compound; symmetry; theory; reflectance (650 nm) [%]
CaLa2N; P-3m1; ML-r²SCAN+rVV10; 58
NbCoB2; Pnma, orthorhombic; ML-r2SCAN; 54
Ca2Pt5In4; Fmmm; ML-r2SCAN; 62
Ti6ZnAs2; P-62m, hexagonal; ML-r2SCAN; 56
Ca2Cu9Au; Immm; ML-r2SCAN; 69
CuPd; Pnma, orthorhombic; ML-r2SCAN; 64
Te2TiRh5B2; P1, triclinic; ML-r2SCAN; 52
Y4Mg8Pd3Au; Pn-3, cubic; ML-r2SCAN; 66
Sc4Ir2Pt; R-3m; ML-r2SCAN; 56
Tb3Ti5InNi6Sb9; Cmcm; ML-r2SCAN; 49
WRh4Ir2; C2/m, monoclinic; ML-r2SCAN; 73
MoGeTi; Pmmn, orthorhombic; ML-r2SCAN; 55
Ti3Ir2Pt3; P-62m, hexagonal; ML-r2SCAN; 55
CoNi4Pt4; P4/mmm; ML-r2SCAN; 71
Cu6InSn; Pmm2, orthorhombic; ML-r2SCAN; 66
Gd9I2; P21/m, monoclinic; ML-r²SCAN+rVV10; 49
Ba14Na3Mn24In4P19; P4/mmm, tetragonal; ML-r²SCAN+rVV10; 39
AuY2S2; P21/m, monoclinic; ML-r²SCAN+rVV10; 31
SrAuAl2Co; Imm2, orthorhombic; ML-r2SCAN; 58
NiB8Mo2Rh3; Immm; ML-r2SCAN; 56
Sr2Rh3CoAl4; P-4m2, tetragonal; ML-r2SCAN; 62
La2In2Rh3; I213, cubic; ML-r2SCAN; 52
La3YAl6Ag2Ge8; Cmc21, orthorhombic; ML-r2SCAN; 52
PaHBr2; R3m, rhombohedral; ML-r²SCAN+rVV10; 14
ThCo2Pt2Au2; P6/mmm; ML-r2SCAN; 58
Sc2NbIr3Ge4; P-4m2, tetragonal; ML-r2SCAN; 53
AuCuGa3; P3m1, trigonal; ML-r2SCAN; 75
KCr2As2S4; P-3m1, trigonal; ML-r2SCAN; 28
Mg4Si5Sb; P4/mmm; ML-r2SCAN; 66
Ba2Au5Ga3; Ibam, orthorhombic; ML-r2SCAN; 65
Sr2ZnSbO6; R-3; ML-r2SCAN; 9
Ti2VSn; Cmcm; ML-r2SCAN; 53